Calculated results with some random noise added

In on Hf's site next to Si on Hf's site in monoclinic HfO2 (P21/c) was studied in approximate HSE06 (remark: some electrons of In_Hf–Si_Hf(-3) may be the host's own; some electrons of Si_Hf(-2) may be the host's own), where its binding energy (positive if they attract) (In_Hf(-1) + Si_Hf(-2) → In_Hf–Si_Hf(-3)) equals -0.15 eV.